Estimates for ideal, clean interfaces

- RuAl(100)/Ti<sub>3</sub>AlN(100) junction: ML-r2SCAN+rVV10 work of separation 7.1 J/m²
- Pm-3m NdZn(100) on I-42d AgGaTe2(110): ML-r2SCAN+rVV10 (remark: this method failed a lab check: work of separation) work of separation 1.9 J/m²
- Cu(100)/CaMg<sub>2</sub>As<sub>2</sub>(10-11) junction: ML-r2SCAN+rVV10 (remark: this method failed a lab check: work of separation) work of separation 1.3 J/m²
- Ag<sub>2</sub>O<sub>3</sub>(010)/tetragonal HfO<sub>2</sub>(100) junction: ML-r2SCAN+rVV10 work of separation 2.4 J/m²
- Fm-3m Cu(100) on R-3 Mo3Te4(01-12): ML-r2SCAN+rVV10 work of separation 1.1 J/m²
- V(110) on TiSi-ended Ti5Si3(10−11) (Mn5Si3 structure): ML-r2SCAN+rVV10 (remark: this method has passed no lab check, and failed one on pairs that react) work of separation 3.9 J/m²
- R-3m PdCoO2(01-12) on I4/mcm Hf2Ge(211): ML-r2SCAN+rVV10 work of separation 3.4 J/m²
- R-3m RbSmSe2(10-11) on Fm-3m PbS(100): ML-r2SCAN+rVV10 work of separation 0.4 J/m²
- Bi<sub>2</sub>GeO<sub>5</sub>(100)/SmSF(001) junction: ML-r2SCAN+rVV10 work of separation 1 J/m²
- LaMg(110)/NiS(02-21) junction: ML-r2SCAN+rVV10 work of separation 3 J/m²
- LaBr<sub>3</sub>(10-10)/ThCu<sub>2</sub>P<sub>2</sub>(0001) junction: ML-r2SCAN+rVV10 work of separation 0.3 J/m²
- HfMo<sub>2</sub>(111)/HoTl(110) junction: ML-r2SCAN+rVV10 work of separation 3.4 J/m²
- Ir<sub>2</sub>Si(001)/SrN<sub>2</sub>O<sub>6</sub>(110) junction: ML-r2SCAN+rVV10 (remark: this method failed a lab check: work of separation) work of separation 0.8 J/m²
- Cmmm BiTi8O7(010) on Pm-3m BaNbO3(100): ML-r2SCAN+rVV10 work of separation 1.4 J/m²
- Pm-3m VRh3(111) on R3m MoS2(0001): ML-r2SCAN+rVV10 (remark: this method failed a lab check: work of separation) work of separation 1.8 J/m²
- C2/m NbTe2(10-1) on Pm-3m HoRh(110): ML-r2SCAN+rVV10 work of separation 1.5 J/m²
- Na(100)/Zr(10-10) junction: ML-r2SCAN+rVV10 work of separation 1.1 J/m²
- ZrNi<sub>3</sub>(10-11)/hexagonal GaN(10-10) junction: ML-r2SCAN+rVV10 (remark: this method failed a lab check: work of separation) work of separation 2.8 J/m²
- LuS(100)/Bi(0001) junction: ML-r2SCAN+rVV10 work of separation 0.8 J/m²
- CsH(110)/CaO<sub>2</sub>(001) junction: ML-r2SCAN+rVV10 work of separation 0.5 J/m²
- Li<sub>3</sub>TaO<sub>4</sub>(001)/cubic HfO<sub>2</sub>(111) junction: ML-r2SCAN+rVV10 work of separation 1.4 J/m²
- V<sub>3</sub>B<sub>2</sub>(100)/Mg<sub>3</sub>NF<sub>3</sub>(100) junction: ML-r2SCAN+rVV10 (remark: this method failed a lab check: work of separation) work of separation 2.2 J/m²
- Ti(10-10)/Te(10-10) junction: ML-r2SCAN+rVV10 (remark: this method failed a lab check: work of separation) work of separation 3.1 J/m²
- I-43d Y2C3(100) on Fm-3m PbS(100): ML-r2SCAN+rVV10 (remark: this method failed a lab check: work of separation) work of separation 1.7 J/m²
- Pm-3m YB6(110) on Im-3m Na(110): ML-r2SCAN+rVV10 work of separation 1.6 J/m²
- In(101)/CoGe(110) junction: ML-r2SCAN+rVV10 work of separation 2.4 J/m²
- PbF<sub>2</sub>(111)/rhombohedral MoS<sub>2</sub>(0001) junction: ML-r2SCAN+rVV10 work of separation 0.3 J/m²
- Hf<sub>2</sub>Si(101)/TaRu(110) junction: ML-r2SCAN+rVV10 work of separation 4.7 J/m²
- Sm<sub>2</sub>O<sub>2</sub>Se(01-11)/cubic ZnS(100) junction: ML-r2SCAN+rVV10 work of separation 0.7 J/m²
- film of Rh(001) on CrB-type YSi(111): ML-r2SCAN+rVV10 (remark: this method has passed no lab check, and failed one on pairs that react) work of separation 4.1 J/m²
- Ag(110)/TiRu(110) junction: ML-r2SCAN+rVV10 work of separation 2.7 J/m²
- P21/m Ta2Se3(10-1) on Fd-3m ZnAl2S4(110): ML-r2SCAN+rVV10 (remark: this method failed a lab check: work of separation) work of separation 0.5 J/m²